Learned estimates of DFT results for materials that may not exist (not calculations).

Bi-doped Pt at 400 K by ML-r2SCAN meta-GGA => GB segregation free energy -0.8 eV
Li-doped Cu at 900 K by ML-r2SCAN meta-GGA => GB segregation free energy -0.2 eV
Cd impurity in HCP Co at T = 600 K by ML-r2SCAN meta-GGA => GB segregation free energy -0.6 eV
Pd-doped Ru at 850 K by ML-r2SCAN meta-GGA => GB segregation free energy -0.4 eV
Ru in Al at 800 K by ML-r2SCAN meta-GGA => GB segregation free energy -0.5 eV
Se-doped Ir at 700 K by ML-r2SCAN meta-GGA => GB segregation free energy -1.4 eV
B-doped Al at 800 K by ML-r2SCAN meta-GGA => GB segregation free energy -0.8 eV
Tc-doped Mo at 550 K by ML-r2SCAN meta-GGA => GB segregation free energy -0.4 eV
Mn-doped Ta at 700 K by ML-r2SCAN meta-GGA => GB segregation free energy -0.7 eV
Zn-doped Au at 900 K by ML-r2SCAN meta-GGA => GB segregation free energy -0.2 eV
I-doped Al at 750 K by ML-r2SCAN meta-GGA => GB segregation free energy -1.8 eV
Hf in hcp Co at 800 K by ML-r2SCAN meta-GGA => GB segregation free energy -0.7 eV
Zn in Al at 900 K by ML-r2SCAN meta-GGA => GB segregation free energy -0.2 eV
N-doped Al at 500 K by ML-r2SCAN meta-GGA => GB segregation free energy -0.4 eV
B-doped Al at 400 K by ML-r2SCAN meta-GGA => GB segregation free energy -0.9 eV
P-doped Ru at 450 K by ML-r2SCAN meta-GGA => GB segregation free energy -1.4 eV